Properties predicted by machine learning for known or invented materials

| Crystal | Symmetry | Case | Functional | Remark | E(0/+1) - E_VBM [eV] |
|---|---|---|---|---|---|
| calcium thiocyanate | C2/c, monoclinic | O dopant on a N site | ML-r²SCAN with HSE06 band edges | further charges may be stable | 2.35 |
| indium aluminum nitride (InAl2N3) | Cmc21, orthorhombic | Al interstitial | ML-r²SCAN with HSE06 band edges | further charges may be stable | 3.36 |
| Sr3Ta6Ge4O26 | P-62m, hexagonal | Ta on the Ge site | ML-r²SCAN with HSE06 band edges | further charges may be stable | 4.60 |
| strontium beryllium oxide (Sr2BeO3) | Pnma, orthorhombic | Sr on the Be site | ML-r²SCAN with HSE06 band edges | further charges may be stable | 0.96 |
| lithium magnesium iodide (Li2MgI4) | Cmmm, orthorhombic | Sc dopant on a Mg site | ML-r²SCAN with HSE06 band edges | further charges may be stable | 3.08 |
| magnesium zinc oxide (MgZnO2) | P3m1, trigonal | N dopant on an O site | ML-HSE06 | further charges may be stable | 0.63 |
| Zr2N2Se | P63/mmc, hexagonal | Co dopant on a Se site | ML-r²SCAN with HSE06 band edges | further charges may be stable | 0.72 |
| Ba(BF4)2 | R-3m | interstitial B | ML-r²SCAN with HSE06 band edges | further charges may be stable | 7.03 |
| Si | P63/mmc | interstitial H | ML-DD-RSH-CAM | further charges may be stable | 0.52 |
| Cu2CdSiTe4 | I-42m | Au on Cd's site | ML-HSE06 | further charges may be stable | 0.01 |
| scandium gallium oxide (ScGaO3) | Pnma, orthorhombic | Ir dopant on a Ga site | ML-DD-RSH-CAM | further charges may be stable | 3.43 |
| scandium tin oxide (Sc2Sn2O7) | C2/m, monoclinic | Sc on the Sn site | ML-HSE06 | further charges may be stable | 0.86 |
| calcium zinc antimonide (CaZn2Sb2) | P-3m1, trigonal | Ge dopant on a Zn site | ML-DD-RSH-CAM | further charges may be stable | 0.16 |
| hafnium titanium oxide (Hf3TiO8) | P-1, triclinic | H in an interstitial position | ML-r²SCAN with HSE06 band edges | further charges may be stable | 3.61 |
| strontium indium arsenide (Sr3InAs3) | Cmce, orthorhombic | As on the In site | ML-DD-RSH-CAM | further charges may be stable | 0.68 |
| sodium lithium hafnium nitride (NaLi3Hf2N4) | P3m1, trigonal | N interstitial | ML-HSE06 | further charges may be stable | 0.88 |
| Ge(SeO3)2 | P21/c, monoclinic | Se vacancy | ML-r²SCAN with HSE06 band edges | further charges may be stable | 2.10 |
| MgPtMoO6 | P312 | interstitial Mo | ML-DD-RSH-CAM | further charges may be stable | 2.86 |
| rubidium magnesium fluoride | P63/mmc, hexagonal | Sc dopant on a Mg site | ML-HSE06 | further charges may be stable | 7.74 |
| AlF3 | Cmcm | Co on Al's site | ML-HSE06 | further charges may be stable | 1.52 |
| scandium aluminate | Pnma, orthorhombic | Zr dopant on a Sc site | ML-HSE06 | further charges may be stable | 5.72 |
| ScGaTeO6 | P-31c, trigonal | Ga on the Sc site | ML-r²SCAN with HSE06 band edges | further charges may be stable | 0.83 |
| Cu2ZnSiTe4 | I-42m, tetragonal | Mg dopant on a Cu site | ML-HSE06 | further charges may be stable | 1.04 |
| AlTaO4 | Pbcn | F on O's site | ML-r²SCAN with HSE06 band edges | further charges may be stable | 4.49 |